Properties predicted by machine learning for materials that may not exist (not calculations)

With ML-r2SCAN+rVV10, we obtain for C15H12CdN4O4(20-1) surface in P-1, triclinic a surface energy of 0.18 J m-2.